Estimated by a model fitted to DFT

Q: What does ML-HSE06 give for Co interstitial in charge state +3 in monoclinic HfO2?
A: The activation energy for migration is 3.54 eV.